Estimates, from a fitted model

# ML-estimated bulk modulus [GPa]; ML-estimated volume per atom [Å³]; ML-estimated enthalpy of formation [eV per atom]; ML-estimated rigidity modulus [gigapascals]
SrLa2O4: 90 16.68 -3.5 48
GaMnC2N3F5: 27 13.98 -1.5 15
Al0.995Y0.005HO2: 150 7.26 -2.6 130
RhOF: 150 11.03 -1.3 58
YCoSn3: 90 21.8 -0.46 38
Al6S: 75 19.07 -0.25 40
Ga2CuPbO5: 100 12.76 -1.7 44
MoPdP: 210 13.86 -0.52 73